TbVS4 [Pbam] was studied in ML-r2SCAN meta-GGA, where its formation energy per atom equals -1.46 eV/atom.

Within ML-r2SCAN meta-GGA, Nd2ThS5 [Pnma] (at 300 K) is found to have a κ_lat without phonon-isotope scattering of 2.57 W m⁻¹ K⁻¹.

Within ML-r2SCAN with hybrid band edges, amorphous Al1O1.71Sr0.19 on GaN (remark: a learned potential made the glass; this method failed a lab check) is found to have a conduction band offset ΔE_c (positive if lower in GaN) of 2.46 eV.

Within ML-HSE06 hybrid DFT, amorphous Si72Ti22Mg6 oxide (remark: a learned potential made the glass) is found to have a predicted E_g including tail states of 4.59 eV.